# Output of a DFT surrogate for real and hypothetical materials (not calculations)

We ran ML-r2SCAN+rVV10 on Ca$_{7}$PbBr$_{16}$ [I-42d] and found that its K$_{0}$ is 31.1 GPa.

When amorphous Zn-Al-Lu-Zr-O (cation ratio Zn:Al:Lu:Zr = 47:28:15:10) is calculated with ML-r2SCAN (remark: a learned potential made the glass), the static dielectric constant ε$_{0}$ is 13.0.

We ran ML-r2SCAN on LiAsTeO6 [P-31c] and found that its r2SCAN electronic dielectric constant is 3.47.

When amorphous Te-La-Ti-O (cation ratio Te:La:Ti = 60:27:13) is calculated with ML-r2SCAN (remark: a learned potential made the glass), the formation energy is -2.17 eV per atom.

We ran ML-r2SCAN on a pair of Ir_Eu and Eu_Ir antisite defects in Eu$_{5}$Ir$_{3}$O$_{12}$ [P-62m] (charge: 0) and found that its formation energy of a close antisite pair is 2.80 eV.

When SiC$_{2}$N$_{4}$(110) [Pn-3m] on top of BiVO$_{4}$(010) [C2/c] is calculated with ML-r2SCAN+rVV10 with HSE06 band edges, the hole barrier from SiC$_{2}$N$_{4}$ into BiVO$_{4}$ is 0.36 eV.

We ran an ML model of a dielectric-dependent hybrid + SOC on the β-Al$_{1.5}$Ga$_{0.5}$O$_{3}$/β-Al$_{0.75}$Ga$_{1.25}$O$_{3}$ heterojunction, strained to β-Al$_{1.25}$Ga$_{0.75}$O$_{3}$ (010) (remark: this method failed a lab check) and found that its hole barrier from β-Al$_{1.5}$Ga$_{0.5}$O$_{3}$ into β-Al$_{0.75}$Ga$_{1.25}$O$_{3}$ is -0.16 eV.

We ran ML-r2SCAN on amorphous iron-zirconium (86 at.% Fe and 14 at.% Zr) (remark: a learned potential made the glass; the modulus is about 15% above a fully relaxed glass's) and found that its Young's modulus E is 129 GPa.